| Crystal | Method | Remark | Electron barrier [eV] |
|---|---|---|---|
| a-Si₀.₈Al₀.₂O₁.₃₈N₀.₃₅ on top of GaN | ML-r2SCAN with hybrid band edges | a learned potential made the glass; this method failed a lab check | 3.53 |
| a-Ca₀.₆Si₀.₄O₁.₀₂N₀.₂₅ on top of GaN | ML-r2SCAN with hybrid band edges | a learned potential made the glass; this method failed a lab check | 1.97 |
| amorphous La0.8Zr0.2O1.6 on GaN | ML-r2SCAN with hybrid band edges | a learned potential made the glass; this method failed a lab check | 1.75 |
| amorphous Zr0.6Sc0.4O1.8 on Si | ML-r2SCAN with hybrid band edges | a learned potential made the glass; this method failed a lab check | 1.26 |
| amorphous B0.9Ba0.1O1.45 on GaN | ML-r2SCAN with hybrid band edges | a learned potential made the glass; this method failed a lab check | 3.98 |
| a-Ga₂O₃ on top of Ga₂AsSb | ML-r2SCAN with hybrid band edges | a learned potential made the glass; this method failed a lab check | 0.24 |
| amorphous B0.7Hf0.3O1N0.43 on 4H-SiC | ML-r2SCAN with hybrid band edges | a learned potential made the glass; this method failed a lab check | 1.78 |
| a-B₀.₈Hf₀.₂O₀.₉₇N₀.₄₂ on top of GaN | ML-r2SCAN with hybrid band edges | a learned potential made the glass; this method failed a lab check | 3.32 |
| a-Al₀.₅Y₀.₅O₁.₂₉N₀.₁₄ on top of monolayer MoTe₂ | ML-r2SCAN with hybrid band edges | a learned potential made the glass; this method failed a lab check | 2.40 |
| a-Al₀.₇Y₀.₃O₁.₅ on top of Si | ML-r2SCAN with hybrid band edges | a learned potential made the glass; this method failed a lab check | 1.66 |
| a-Si₀.₇Hf₀.₃O₂ on top of GaAs | ML-r2SCAN with hybrid band edges | a learned potential made the glass; this method failed a lab check | 3.36 |
| amorphous Sm0.6Si0.4O1.7 on GaN | ML-r2SCAN with hybrid band edges | a learned potential made the glass; this method failed a lab check; 4f levels left out | 2.42 |
| a-MgO₀.₈₆N₀.₁ on top of Si | ML-r2SCAN with hybrid band edges | a learned potential made the glass; this method failed a lab check | 0.84 |
| a-Ge₀.₅Nb₀.₅O₁.₃₇N₀.₅₉ on top of Si₃Ge | ML-r2SCAN with hybrid band edges | a learned potential made the glass; this method failed a lab check | 0.36 |
| a-Y₀.₆Ta₀.₄O₁.₉ on top of InGaAs₂ | ML-r2SCAN with hybrid band edges | a learned potential made the glass; this method failed a lab check | 2.60 |
| amorphous Nb0.6Hf0.4O2.3 on GaN | ML-r2SCAN with hybrid band edges | a learned potential made the glass; this method failed a lab check | 0.98 |
| a-Ba₀.₈Hf₀.₂O₁.₂ on top of GaN | ML-r2SCAN with hybrid band edges | a learned potential made the glass; this method failed a lab check | 1.17 |
| a-Nb₀.₇Si₀.₃O₂.₃₅ on top of SiGe | ML-r2SCAN with hybrid band edges | a learned potential made the glass; this method failed a lab check | 0.62 |
| a-La₀.₈Sc₀.₂O₁.₂₉N₀.₁₄ on top of 4H-SiC | ML-r2SCAN with hybrid band edges | a learned potential made the glass; this method failed a lab check | 0.12 |
| a-Ba₀.₈Ge₀.₂O₁.₂ on top of SiGe₃ | ML-r2SCAN with hybrid band edges | a learned potential made the glass; this method failed a lab check | 1.65 |
| a-Ti₀.₉Ta₀.₁O₁.₇₆N₀.₂ on top of 4H-SiC | ML-r2SCAN with hybrid band edges | a learned potential made the glass; this method failed a lab check | -0.56 |
| a-Nb₀.₇Si₀.₃O₂.₃₅ on top of Ge | ML-r2SCAN with hybrid band edges | a learned potential made the glass; this method failed a lab check | 1.29 |
| a-Ga₀.₈In₀.₂O₁.₅ on top of monolayer WS₂ | ML-r2SCAN with hybrid band edges | a learned potential made the glass; this method failed a lab check | -0.69 |
| amorphous Dy0.8Hf0.2O1.6 on GaN | ML-r2SCAN with hybrid band edges | a learned potential made the glass; this method failed a lab check; 4f levels left out | 1.44 |